Surrogate-model predictions for real and hypothetical materials (not first-principles results).

According to ML-r2SCAN+rVV10, Co(0001) deposited on TiSi(210) (remark: this method failed a lab check) has an ideal work of separation of 3.7 J/m^2.

At the ML-r2SCAN+rVV10 level, K(110) deposited on MoO2(100) (remark: this method failed a lab check) shows an ideal work of separation of 1.2 J/m^2.

According to ML-r2SCAN+rVV10, Sc(0001) deposited on Ta-ended tungsten carbide-type TaN(10−12) (remark: this method failed a lab check) has an ideal work of separation of 3.7 J/m^2.

According to ML-r2SCAN+rVV10, Sb(0001) deposited on Mo2N(001) (remark: this method failed a lab check) has an ideal work of separation of 1.4 J/m^2.

At the ML-r2SCAN+rVV10 level, Pt(001) deposited on BaO-ended BaTiO3(001) (remark: this method failed a lab check) shows an ideal work of separation of 1.0 J/m^2.

According to ML-r2SCAN+rVV10, Au(111) on Si-ended Mo3Si(110) (A15 structure) (remark: this method failed a lab check) has an ideal work of separation of 2.6 J/m^2.

At the ML-r2SCAN+rVV10 level, CuAu(101) on Zr-ended Zr2SnC(0001) (211 MAX structure) (remark: this method failed a lab check) shows an ideal work of separation of 4.0 J/m^2.

According to ML-r2SCAN+rVV10, Tl(0001) deposited on SrHfO3(001) (remark: this method failed a lab check) has an ideal work of separation of 0.6 J/m^2.